Properties predicted by machine learning for known or invented materials (not simulated directly).

formula  space group  system  functional  work function [eV]
PtRh2Te6  P-31m  (11-22)-oriented surface  ML-r2SCAN+rVV10  4.94